Properties predicted by machine learning for known or invented materials

ML-r2SCAN meta-GGA gives a (112)-oriented LiYH12C4Cl12 surface (space group I41/a, #88) (from the bulk band edges) a VBM depth below vacuum of 7.69 eV. ML-r2SCAN meta-GGA predicts that a (110)-oriented AgAlSe2 surface (space group I-42d, #122) (from the bulk band edges) has a VBM depth below vacuum of 5.97 eV. ML-HSE06 hybrid DFT gives a (111)-oriented Cs4BiSbO5 surface (space group P-1, #2) (from the bulk band edges) a VBM depth below vacuum of 3.40 eV. ML-HSE06 hybrid DFT predicts that a (01-12)-oriented HfMo2O8 surface (space group R-3, #148) (from the bulk band edges) has a VBM depth below vacuum of 10.21 eV. ML-r2SCAN meta-GGA gives a (101)-oriented BaAl2O4 surface (space group P21/m, #11) (from the bulk band edges) a VBM depth below vacuum of 5.14 eV. ML-HSE06 hybrid DFT predicts that the (100) surface of SeCrF4 (space group P21/c) (from the bulk band edges) has a VBM depth below vacuum of 7.56 eV. ML-HSE06 hybrid DFT gives the (112) surface plane of CaRhO(BO3) (space group P-4m2, #115) (from the bulk band edges) a VBM depth below vacuum of 5.95 eV. ML-r²SCAN+rVV10 gives a (132)-oriented Ca3TlInAs4 surface (space group Imm2, #44) (from the bulk band edges) a VBM depth below vacuum of 3.96 eV.